Surrogate-model predictions

Formula	Functional	Work of separation [J/m²]
Bi2GeO5(110)/CaZrO3(100) stack	ML-r2SCAN+rVV10	1.62